## Cu(001) coating on Li₃PO₄(010)
ML-r²SCAN+rVV10 with HSE06 band edges results
electron Schottky barrier: 4.13 eV

## Ir(111) on V2O5(001) (shcherbinaite structure)
ML-r²SCAN+rVV10 with HSE06 band edges results
electron Schottky barrier: 0.47 eV

## Zr(0001) on PbO(001) (litharge structure)
ML-r²SCAN+rVV10 with HSE06 band edges results
electron Schottky barrier: 0.47 eV

## AgMg(110) coating on Li₂SiO₃(100)
ML-r²SCAN+rVV10 with HSE06 band edges results
electron Schottky barrier: 2.42 eV

## Zn(0001) coating on CaF₂(111)
ML-r²SCAN+rVV10 with HSE06 band edges results
electron Schottky barrier: 3.68 eV

## Zr(0001) on AlF3(10−10) (rhombohedral trifluoride structure)
ML-r²SCAN+rVV10 with HSE06 band edges results
electron Schottky barrier: 3.14 eV

## RuAl(110) on SiO2(110) (rutile structure)
ML-r²SCAN+rVV10 with HSE06 band edges results
electron Schottky barrier: 3.63 eV

## CuPd(110) on Na2O(110) (antifluorite structure)
ML-r²SCAN+rVV10 with HSE06 band edges results
electron Schottky barrier: 1.25 eV